Estimates for ideal, clean interfaces

| Formula | Functional | Remark | Result |
|---|---|---|---|
| Nb (110)/quartz-type SiO2 (0001) | estimated r²SCAN+rVV10 | this method failed a lab check: a work of adhesion's change between two substrates | interfacial cleavage energy 0.31 J/m^2 |
| cubic Au (111) with a cubic TiIr3 (110) overlayer | estimated r²SCAN+rVV10 | - | work of separation (WoS) 3.23 J/m^2 |